orthorhombic La₃RhSb (101) in Pnma, orthorhombic
functional: ML-r2SCAN+rVV10
surface energy γ: 0.91 J/m²

cubic CaTa₂N₄ (100) in Fd3̄m, cubic
functional: ML-r²SCAN
ionisation energy: 4.25 eV